Calculated results with some random noise added

* cuprite (cuprous oxide), v<sub>O</sub>–H<sub>i</sub> pair: approximate HSE06 (remark: the atom fills the vacancy) association energy for (v<sub>O</sub>-H<sub>i</sub>)<sup>•</sup> from v<sub>O</sub><sup>×</sup> + H<sub>i</sub><sup>•</sup> (positive = bound) 0.87 eV
* monoclinic zirconia (space group P2<sub>1</sub>/c, monoclinic), Ga<sub>Zr</sub>–Nb<sub>Zr</sub> pair: approximate HSE06 association energy for (Ga<sub>Zr</sub>-Nb<sub>Zr</sub>)<sup>•</sup> from Ga<sub>Zr</sub><sup>×</sup> + Nb<sub>Zr</sub><sup>•</sup> (positive = bound) 0.25 eV
* hexagonal boron nitride, B<sub>N</sub>–H<sub>i</sub> pair: approximate HSE06 association energy for (B<sub>N</sub>-H<sub>i</sub>)′ from B<sub>N</sub><sup>×</sup> + H<sub>i</sub>′ (positive = bound) 2.6 eV
* diamond cubic silicon (space group Fd-3m, cubic), Ag<sub>Si</sub>–H<sub>i</sub> pair: approximate HSE06 association energy for neutral pair from neutral constituents (positive = bound) 1.08 eV
* rhombohedral yttrium oxyfluoride, interstitial B (B<sub>i</sub>) diffusion, charge state +3: approximate r²SCAN (remark: In r2SCAN a form with the displaced host atom further from the guest, or the host further rearranged, lies up to 0.2 eV below the lowest compact form; In r2SCAN the search met a form with two or more host atoms on other elements' sites, 1.2 eV under the path's top) energy barrier for migration within the (0 0 1) plane 1.1 eV
* cubic zinc selenide, Al<sub>Zn</sub>–Li<sub>Zn</sub> pair: approximate HSE06 association energy for (Al<sub>Zn</sub>-Li<sub>Zn</sub>)<sup>×</sup> from Al<sub>Zn</sub><sup>•</sup> + Li<sub>Zn</sub>′ (positive = bound) 0.22 eV
* HfSiO<sub>4</sub> (hafnium silicate) (space group I4<sub>1</sub>/amd, tetragonal), P<sub>Si</sub>–Y<sub>Hf</sub> pair: approximate HSE06 association energy for (P<sub>Si</sub>-Y<sub>Hf</sub>)<sup>×</sup> from P<sub>Si</sub><sup>•</sup> + Y<sub>Hf</sub>′ (positive = bound) 0.23 eV
* ordered zinc blende InGaAs<sub>2</sub>, interstitial Na (Na<sub>i</sub>) diffusion, charge state +1: approximate r²SCAN energy barrier for migration within the (0 0 1) plane 0.59 eV
* cubic yttrium oxide, v<sub>O</sub>–v<sub>O</sub> pair: approximate HSE06 (0/-1) charge transition level above the VBM 4.98 eV
* α-quartz GeO2 (space group P3121), Al on Ge's site next to Si on Ge's site: approximate HSE06 association energy for (Al<sub>Ge</sub>-Si<sub>Ge</sub>)<sup>×</sup> from Al<sub>Ge</sub><sup>×</sup> + Si<sub>Ge</sub><sup>×</sup> (positive = bound) -0.23 eV
* cubic indium oxide, Mo<sub>In</sub>–v<sub>In</sub> pair: approximate HSE06 association energy for n-type limit, E<sub>F</sub> = E<sub>c</sub> (positive = bound) 2.62 eV
* zinc blende gallium arsenide, Ga<sub>As</sub>–Zn<sub>Ga</sub> pair: approximate HSE06 association energy for neutral pair from neutral constituents (positive = bound) 0.96 eV